Machine-learning estimates, not calculations

{"formula": "baddeleyite (ZrO2)", "case": "defect pair of Ni incorporated on the Zr sublattice and Fe incorporated on the Zr sublattice", "xc": "ML-DFT-HSE06", "remark": "shallow levels aren't counted", "trap level E_t − E_v (-2/-3) [eV]": 2.02}
{"formula": "sapphire (Al2O3)", "case": "defect pair of a H interstitial defect and Sn incorporated on the Al sublattice", "xc": "ML-estimated DFT-HSE06", "remark": "shallow levels aren't counted", "trap level E_t − E_v (0/-1) [eV]": 6.48}
{"formula": "BN", "sg": "F-43m", "case": "defect pair of a F interstitial defect and a N vacancy defect", "xc": "surrogate DFT-HSE06", "remark": "shallow levels aren't counted", "trap level E_t − E_v (-1/-2) [eV]": 5.62}
{"formula": "HfZrO4", "sg": "Pc", "case": "Ag on Hf's site next to W on Hf's site, an ordered alloy", "xc": "estimated DFT-HSE06", "remark": "shallow levels aren't counted", "trap level E_t − E_v (-5/-6) [eV]": 5.36}